Estimated by a model fitted to DFT

Crystal & Symmetry & System & Functional & Remark & Result \\
\hline
C-type O$_{3}$Y$_{2}$ & - & complex formed by a Ge-for-Y substitution and a vanadium interstitial defect & ML-predicted HSE & shallow levels aren't counted & E(3−/2−) - E$_{VBM}$ 5.44 eV \\
zinc-blende AsGa & - & $\mathrm{Se_{As}}$-$\mathrm{Ta_{Ga}}$ & estimated HSE & shallow levels aren't counted & E(2+/3+) - E$_{VBM}$ 0.07 eV \\
wurtzite OZn & - & $\mathrm{F_{O}}$-$\mathrm{C_{i}}$ & ML-estimated HSE & shallow levels aren't counted & E(1+/2+) - E$_{VBM}$ 1.04 eV \\
ordered Hf$_{0.5}$Zr$_{0.5}$O$_{2}$ & Pc, No. 7 & $\mathrm{Mg_{Hf}}$-$\mathrm{Si_{O}}$, ordered alloy structure & ML-estimated HSE & shallow levels aren't counted & E(2+/4+) - E$_{VBM}$ 2.66 eV \\
alpha-quartz O$_{2}$Si & - & $\mathrm{Al_{Si}}$-$\mathrm{O_{i}}$ & ML-HSE & shallow levels aren't counted & E(0/1+) - E$_{VBM}$ 1.15 eV \\
HfO2 & Pca21 & F on O's site next to interstitial Cr & surrogate HSE & shallow levels aren't counted & E(2+/3+) - E$_{VBM}$ 2.83 eV \\
3C-CSi & - & $\mathrm{Sb_{Si}}$-$\mathrm{Vac_{C}}$ & ML-predicted HSE & shallow levels aren't counted & E(0/1+) - E$_{VBM}$ 1.91 eV \\
rock-salt MgO & - & $\mathrm{Ti_{Mg}}$-$\mathrm{Ti_{Mg}}$ & ML-predicted HSE & shallow levels aren't counted & E(2+/3+) - E$_{VBM}$ 2.56 eV \\